Compound & Symmetry & Method & Result \\
\hline
Cs2NaC6N9 & P63/m & ML-r2SCAN shifted to the HSE06 gap & direct absorption at 589 nm 0.0 per μm \\
Fr₆Pu₃Fe₄Rh₅Br₃₄ & Fm3̄m & ML-r2SCAN+U+rVV10 shifted to the HSE06 gap & Abbe number 9.3 \\